Properties predicted by machine learning for real and hypothetical materials (not simulated directly):

ML-r²SCAN gives Au6SnGa3Al4 in C2/m a formation energy of -0.27 eV/atom. ML-r²SCAN with HSE06 band edges gives phosphorus incorporated on the silicon sublattice in SrSiN2 in P21/c (Δμ at the growth limit of lowest defect ΔHf) (remark: further charges may be stable) a formation energy with Fermi level in mid gap of 0.36 eV. ML-r²SCAN+rVV10 predicts that ordered Mg0.5Zn0.5Se in P-4m2 (T/K = 300) has an isotopically pure lattice thermal conductivity of 15.2 W/(m K). ML-r²SCAN+rVV10 predicts that the (4 0 -1) surface of NpSc2K2Se6 in C2/m has an ionization potential of 4.77 eV. ML-r²SCAN with HSE06 band edges gives Nb on Sr's site in SrLa2Al2O7 in I4/mmm (in the growth that favours it most) (remark: further charges may be stable) a formation energy with Fermi level in mid gap of -0.28 eV. ML-r²SCAN gives amorphous 66.1In2O3–17.4P2O5–16.5ZrO2 (mol%) (remark: a learned potential made the glass) a static dielectric constant of 14.4. ML-r²SCAN with HSE06 band edges gives Sc on Hf's site in BaRaHf2O6 in P21/m (in the growth that favours it most) (remark: further charges may be stable) a formation energy with Fermi level in mid gap of -0.51 eV. ML-r²SCAN gives HfRuBi2 in P21/m a resistivity at 300 K of 59 μΩ cm. ML-r²SCAN+rVV10 with HSE06 band edges gives the pyrochlore Gd2Ti2O7 (110)/orthorhombic Al2TiO5 (010) heterojunction (remark: 4f levels left out) a valence offset (film less substrate) of 0.10 eV. ML-GGA-PBEsol gives the (-1 1 1) surface of RuCoSc in P-1 a surface energy of 2.34 J/m2. ML-HSE06 + SOC predicts that the In0.625Al0.375As0.5625P0.4375/In0.875Ga0.125As0.5P0.5 interface grown on InP(001) (remark: this method failed a lab check) has a hole barrier from the first layer into the second of -0.17 eV. ML-r²SCAN gives the (0001) surface of Se3O6Cl2 in R-3c a surface energy of 0.07 J/m2.